Approximate values from a learned model for known or invented materials:

Task: estimate the ML-r2SCAN result for Au4Cu4Zn2Sc (C2/m, #12).
Answer: absorptive part of the interband relative permittivity at 0.5 eV 102

Q: What does ML-r2SCAN+rVV10 give for Cu7AlBi4 (C2/m)?
A: The absorptive part of the interband relative permittivity at 0.5 eV is 87.

Q: What does ML-r2SCAN give for SnMn2O2 (I4/mmm, #139)?
A: The absorptive part of the interband relative permittivity at 0.5 eV is 15.

Task: estimate the ML-r2SCAN+rVV10 result for Bi2Au2IrSb2 (C2/m, #12).
Answer: absorptive part of the interband relative permittivity at 0.5 eV 64

Q: What does ML-r2SCAN give for Ir4MgCa2Te3 (P-4m2, #115)?
A: The absorptive part of the interband relative permittivity at 0.5 eV is 30.

Task: estimate the ML-r2SCAN result for Pd7AsSi2 (I4/mmm, #139).
Answer: absorptive part of the interband relative permittivity at 0.5 eV 56

Task: estimate the ML-r2SCAN+rVV10 result for BiSbAs (Cm, #8).
Answer: absorptive part of the interband relative permittivity at 0.5 eV 53

Q: What does ML-r2SCAN give for Ca6PtZn5 (Cmmm)?
A: The absorptive part of the interband relative permittivity at 0.5 eV is 80.